Machine-learning estimates:

[ML-r2SCAN] Hf3Ru (P63/mcm), V(Hf)^0 center, Hf-rich growth conditions: E_form = 2.32 eV
[ML-r2SCAN+rVV10] Ga2BiTe (P-3m1), neutral Te vacancy, Te-rich: E_form = 2.63 eV
[ML-r2SCAN] AuInS2 (Iba2), V(Au)^0 center, Au-rich growth conditions: E_form = 1.09 eV
[ML-r2SCAN] BaGeO3 (P-62m), V(Ge)^0 center, Ge-rich growth conditions: E_form = 8.00 eV
[ML-r2SCAN] Sr2NpO4 (Pbam), V(Np)^0 center, Np-rich growth conditions: E_form = 9.28 eV
[ML-r2SCAN+rVV10] AlGeP (R-3m), V(Ge)^0 center, Ge-rich growth conditions: E_form = 2.61 eV
[ML-r2SCAN] CaAu2Ge (P42/m), V(Ge)^0 center, Ge-rich growth conditions: E_form = 1.04 eV
[ML-r2SCAN] Y3AuN2 (Immm), V(N)^0 center, N-rich growth conditions: E_form = 3.80 eV
[ML-r2SCAN+rVV10] LaGaSe2 (Pm), V(Se)^0 center, Se-rich growth conditions: E_form = 3.60 eV
[ML-r2SCAN] HgMg2Se3 (Pm), V(Hg)^0 center, Hg-rich growth conditions: E_form = 2.67 eV
[ML-r2SCAN] NaLiCdCuO3 (Pmc21), V(O)^0 center, O-rich growth conditions: E_form = 2.77 eV
[ML-r2SCAN+rVV10] NbTe2 (C2/m), V(Te)^0 center, Te-rich growth conditions: E_form = 2.07 eV
[ML-r2SCAN] YAlN2 (Pnma), V(N)^0 center, N-rich growth conditions: E_form = 3.84 eV
[ML-r2SCAN] NaTi2N3 (I4/mmm), V(N)^0 center, N-rich growth conditions: E_form = 2.56 eV
[ML-r2SCAN] Ag2HgSnSe2S2 (Pc), V(Ag)^0 center, Ag-rich growth conditions: E_form = 0.73 eV
[ML-r2SCAN] ScTi7Al6Fe18 (Pnnm), V(Fe)^0 center, Fe-rich growth conditions: E_form = 0.82 eV